Calculated results with some random noise added

{"formula": "bixbyite In₂O₃", "sg": "Ia3̄", "case": "Zn–N defect pair (Zn_In–N_O)", "xc": "approximate HSE06 hybrid DFT", "(+/−) defect level above the top of the valence band [eV]": 2.43}
{"formula": "monoclinic Ga₂O₃", "case": "Hf–C defect pair (Hf_Ga–C_O)", "xc": "approximate HSE06 hybrid DFT", "remark": "C_O–Hf_Ga(+5) may not be converged; the host may rearrange around C_O–Hf_Ga(+3); the host may rearrange around C_O–Hf_Ga(+5)", "(5+/3+) defect level above the top of the valence band [eV]": 1.34}
{"formula": "C", "sg": "Fd-3m", "case": "Be on C's site next to interstitial H", "xc": "approximate HSE06 hybrid DFT", "remark": "at or just beyond a band edge in HSE06", "(+/0) defect level above the top of the valence band [eV]": 0.49}
{"formula": "baddeleyite-type HfO₂", "case": "Zr–Al defect pair (Zr_Hf–Al_Hf)", "xc": "approximate HSE06 hybrid DFT", "(0/−) defect level above the top of the valence band [eV]": 1.37}
{"formula": "3C-SiC", "sg": "F4̄3m", "case": "P–O defect pair (P_Si–O_C)", "xc": "approximate HSE06 hybrid DFT", "(2+/+) defect level above the top of the valence band [eV]": 1.21}
{"formula": "rutile GeO₂", "case": "vacancy–As defect pair (V_Ge–As_Ge)", "xc": "approximate HSE06 hybrid DFT", "remark": "the host may rearrange around As_Ge–v_Ge(0); As_Ge–v_Ge can rearrange into a lower defect", "(0/2−) defect level above the top of the valence band [eV]": 1.69}
{"formula": "aluminum arsenide AlAs", "case": "vacancy–Be defect pair (V_Al–Be_Al)", "xc": "approximate HSE06 hybrid DFT", "remark": "Be_Al–v_Al can rearrange into a lower defect", "(2−/3−) defect level above the top of the valence band [eV]": 1.86}
{"formula": "ordered Hf₀.₅Zr₀.₅O₂", "sg": "Pc", "case": "Sc–Mg defect pair (Sc_Hf–Mg_Hf), compositionally ordered alloy", "xc": "approximate HSE06 hybrid DFT", "remark": "the host may rearrange around Mg_Hf–Sc_Hf(0)", "(0/−) defect level above the top of the valence band [eV]": 1.12}
{"formula": "gallium nitride GaN", "case": "Mg–C defect pair (Mg_Ga–C_Ga)", "xc": "approximate HSE06 hybrid DFT", "(+/0) defect level above the top of the valence band [eV]": 0.83}
{"formula": "m-ZrO₂", "case": "Sc–Nb defect pair (Sc_Zr–Nb_Zr)", "xc": "approximate HSE06 hybrid DFT", "(+/0) defect level above the top of the valence band [eV]": 0.7}
{"formula": "hexagonal La2O3", "sg": "P-3m1", "case": "N on O's site next to a vacancy of O", "xc": "approximate HSE06 hybrid DFT", "remark": "a level of N_O–v_O may be missing", "(2−/3−) defect level above the top of the valence band [eV]": 5.38}
{"formula": "Si2N2O", "sg": "Cmc21", "case": "F on O's site next to a vacancy of Si", "xc": "approximate HSE06 hybrid DFT", "remark": "the host may rearrange around F_O–v_Si(0)", "(0/−) defect level above the top of the valence band [eV]": 2.55}
{"formula": "gallium arsenide GaAs", "case": "vacancy–C defect pair (V_Ga–C_As)", "xc": "approximate HSE06 hybrid DFT", "remark": "C_As–v_Ga can rearrange into a lower defect", "(2−/3−) defect level above the top of the valence band [eV]": 0.98}
{"formula": "beta-Si₃N₄", "case": "O–C defect pair (O_N–C_N)", "xc": "approximate HSE06 hybrid DFT", "remark": "C_N–O_N(-1) has rearranged away from the named sites; the host may rearrange around C_N–O_N(-1); C_N–O_N(-2) has rearranged away from the named sites; the host may rearrange around C_N–O_N(-2)", "(−/2−) defect level above the top of the valence band [eV]": 4.74}
{"formula": "theta-Al₂O₃", "case": "N at the O position (N_O)", "xc": "approximate HSE06 hybrid DFT", "(3+/2+) defect level above the top of the valence band [eV]": 0.21}
{"formula": "InGaZnO4", "sg": "P2/m", "case": "Zn on Ga's site next to a vacancy of Ga, an ordered alloy", "xc": "approximate HSE06 hybrid DFT", "remark": "the host may rearrange around Zn_Ga–v_Ga(0); the host may rearrange around Zn_Ga–v_Ga(-1)", "(0/−) defect level above the top of the valence band [eV]": 1.11}
{"formula": "molybdenite (MoS₂)", "sg": "P6₃/mmc", "case": "Nb–Cl defect pair (Nb_Mo–Cl_S)", "xc": "approximate HSE06 hybrid DFT", "(0/−) defect level above the top of the valence band [eV]": 1.31}
{"formula": "MgO", "sg": "Fm-3m", "case": "Ga on Mg's site next to interstitial H", "xc": "approximate HSE06 hybrid DFT", "(0/2−) defect level above the top of the valence band [eV]": 5.88}
{"formula": "cubic Y₂O₃", "case": "Hf at the Y position (Hf_Y)", "xc": "approximate HSE06 hybrid DFT", "(0/−) defect level above the top of the valence band [eV]": 5.25}
{"formula": "α-quartz SiO2", "sg": "P3221", "case": "S on O's site next to interstitial K", "xc": "approximate HSE06 hybrid DFT", "remark": "S_O–K_i(+1) is lower with its parts further apart; the host may rearrange around S_O–K_i(-1)", "(+/−) defect level above the top of the valence band [eV]": 6.09}
{"formula": "Ge", "case": "Bi–vacancy pair (E center) (V_Ge–Bi_Ge)", "xc": "approximate HSE06 hybrid DFT", "(0/−) defect level above the top of the valence band [eV]": 0.24}